Surrogate-model predictions

Formula; Theory; Work per unit area to separate the interface into two free surfaces [J m-2]
TiSi2(001) [Cmcm] covered by cubic LaPb3(100); ML-predicted r2SCAN+rVV10; 1.71
cubic YMg(100) covered by tetragonal Zr5Te4(100); ML-predicted r2SCAN+rVV10; 1.37
orthorhombic SrZrO3(001) covered by rhombohedral CuAlO2(01-12); ML-predicted r2SCAN+rVV10; 1.59